Machine-learning estimates for possibly hypothetical materials:

Calculations on TiFe₂Bi₃Pd₁₂Pt₆ [P4/mmm, No. 123] with ML-r²SCAN yield a smallest principal value of unscreened ħω_p of 2.01 eV.
Calculations on Zr3SiC2 [P2] with ML-r²SCAN yield a smallest principal value of unscreened ħω_p of 2.66 eV.
Calculations on Y3Sc4Au2 [P2/m] with ML-r²SCAN yield a smallest principal value of unscreened ħω_p of 1.38 eV.
Calculations on Zr12Ta4TiZn5Ga2 [P3m1] with ML-r²SCAN yield a smallest principal value of unscreened ħω_p of 1.62 eV.
With ML-r²SCAN, we obtain for Tb₂Ga₅Fe₇Ni₄ intermetallic [P6̄2m, No. 189] a smallest principal value of unscreened ħω_p of 2.42 eV.
Calculations on Rb₂YSc₅Cr₃As₉ [C2/m, No. 12] with ML-r²SCAN yield a smallest principal value of unscreened ħω_p of 0.51 eV.
Calculations on Ba₂Pt₃GaSn₄ intermetallic [P3̄m1, No. 164] with ML-r²SCAN yield a smallest principal value of unscreened ħω_p of 2.66 eV.
Calculations on BaLa₂Ni₄Ga₂ intermetallic [C2/m, No. 12] with ML-r²SCAN yield a smallest principal value of unscreened ħω_p of 2.21 eV.
Calculations on BaAl₃Ge (barium aluminum germanide) [P3̄m1, No. 164] with ML-r²SCAN yield a smallest principal value of unscreened ħω_p of 2.51 eV.
Calculations on Zr₃Cu₈ intermetallic [Pnma, No. 62] with ML-r²SCAN yield a smallest principal value of unscreened ħω_p of 2.00 eV.
With ML-r2SCAN+U, we obtain for ZnGaO₄ (zinc gallium oxide) [I4₁md, No. 109] a smallest principal value of unscreened ħω_p of 1.38 eV.
With ML-r²SCAN, we obtain for Sc₇Ti₆Ni₄Sn₃Mo₂ [P1̄, No. 2] a smallest principal value of unscreened ħω_p of 1.37 eV.